Estimates for ideal, clean interfaces

[estimated r²SCAN+rVV10] PdGa (100) covered by As (0001): work of separation = 0.91 J/m²
[estimated r²SCAN+rVV10] WSe2 (0001) covered by Sr (0001) (remark: this method failed a lab check: work of separation): work of separation = 0.9 J/m²
[estimated r²SCAN+rVV10] Cu(111) on V2C(110) (ζ-Fe2N structure) (remark: this method has passed no lab check, and failed one on pairs that react): work of separation = 3.38 J/m²
[estimated r²SCAN+rVV10] I4/mmm TiAl3(112) on Fd-3m LuIr2(100): work of separation = 4.46 J/m²